Values estimated by a neural network for known or invented materials (not first-principles results).

Calculations on double-layer NbSCl3 with ML-r²SCAN+rVV10 (remark: this method failed a lab check) yield a work of separation W_sep of 0.191 J m-2.
Calculations on KLa10AgSe8S8 in I-4 with ML-r²SCAN+rVV10 yield a CBM effective mass of 1.04 m_e.
With ML-HSE, we obtain for Rb2LiVO4 in Cmc21, No. 36 an optical permittivity ε_opt of 2.66.
With ML-r²SCAN+rVV10 with HSE06 band edges, we obtain for N on Te's site in BiSb3Te6 in Cm (in the growth that favours it most) (remark: further charges may be stable) a formation energy with the Fermi level at midgap of 2.80 eV.